Surrogate-model predictions

- ferroelectric orthorhombic HfO2, substitutional W on the Hf site and substitutional Y on the Hf site side by side: surrogate HSE06 energy released by the reaction W_Hf(+1) + Y_Hf(-1) → W_Hf–Y_Hf(0) 0.3 eV
- 4H-SiC, Be-on-Si substitution neighboring a vanadium-on-Si substitution: ML-HSE06 binding energy of the complex (energy released on pairing) for Fermi energy at mid-gap 0.7 eV
- α-quartz SiO2, As at an O site beside Al replacing a Si atom: ML-estimated HSE06 binding energy (positive if they attract) (Al_Si(-1) + As_O(-1) → Al_Si–As_O(-2)) -1.19 eV
- monoclinic ZrO2, interstitial Co next to interstitial Mn: ML-estimated HSE06 E_B (neutral) 0.45 eV
- wurtzite GaN, substitutional silicon on the gallium sublattice next to a missing gallium atom: ML-predicted HSE06 pair binding energy for a Fermi level at the conduction band's bottom 1.57 eV
- silicon, one Ti atom in place of a host Si atom adjacent to a single Zn atom replacing Si: ML-HSE06 binding energy of the complex formed via Ti_Si(0) + Zn_Si(-2) → Ti_Si–Zn_Si(-2) 0.3 eV
- β-Si3N4, Ag substituting for Si directly beside the Si_N substitutional defect: ML-HSE06 energy gain upon Ag_Si(-3) + Si_N(+1) → Ag_Si–Si_N(-2) 3.44 eV
- wurtzite ZnO, interstitial K next to interstitial K: estimated HSE06 binding energy of the +2 complex -0.35 eV